Approximate values from a learned model for possibly hypothetical materials

[ML-PBEsol + SOC] zirconium ruthenium phosphide (ZrRuP) [F-43m, no. 216]: room-temperature resistivity = 95 μΩ-cm
[ML-r2SCAN] Sr4InO3 [P63/mmc], (10-10) surface: γ_surf = 0.63 J/m2
[ML-HSE06] As1 Bi1 Ir1 Pd1 S1 Se1 [P21, no. 4]: estimated VBM–CBM gap = 0.00 eV
[ML-r2SCAN+rVV10] Pm-3m MgPd(111)/C2/m CuAl(11-2) junction (remark: this method failed a lab check): W_sep = 3.17 J/m2
[ML-r2SCAN] silver nitrate (AgNO3) [R3c, no. 161]: valence-band hole effective mass = 4.6 m0
[ML-r2SCAN] LaZn3As3 (lanthanum zinc arsenide) [P63/mmc, no. 194]: ΔE_f = -0.70 eV/atom
[ML-r2SCAN] crystalline NbVN2 gate on a-HfO2 (remark: a learned potential made the glass; this method failed a lab check): effective metal work function = 3.80 eV
[ML-r2SCAN] Li-Mn-Cd-Fe compound Li10Mn4Cd6Fe [P-3m1, no. 164]: estimated VBM–CBM gap = 0.00 eV
[ML-r2SCAN+rVV10] amorphous Si74Al26 oxynitride with 59% N (remark: a learned potential made the glass): ΔE_f = -1.83 eV/atom
[ML-r2SCANh] KNbS5 (potassium niobium sulfide) [P21/c, no. 14] (remark: without LO-TO splitting): highest phonon wavenumber at q = 0 (without LO–TO splitting) = 529 cm^-1
[ML-r2SCAN, quasi-harmonic to first order] Sc9In3O2 (scandium indium oxide) [P-3m1, no. 164]: average linear CTE at 300 K (r2SCAN) = 11.6 ×10⁻⁶ K⁻¹
[ML-r2SCAN+rVV10 with HSE06 band edges] Pm-3m KMgF3(100)/P63/mmc MoSe2(0001) heterojunction: valence band step from MoSe2 to KMgF3 = -3.81 eV
[ML-r2SCAN] C1 F24 K6 Rb2 Si3 [Fm-3m, no. 225]: optical permittivity ε_opt = 1.86
[ML-r2SCAN+rVV10] R-3m SrSn2As2(0001)/Fm-3m TaN(100) junction, coincidence cell 2 (remark: this method failed a lab check): W_sep = 0.80 J/m2
[ML-r2SCAN] Cu2Ta8O21 (copper tantalum oxide) [C2/m, no. 12]: total (electronic + ionic) dielectric constant = 39.6
[ML-PBEsol] Lu-Ru-Zn compound LuRu3Zn2 [P6/mmm, no. 191], (20-21) facet: work function = 4.29 eV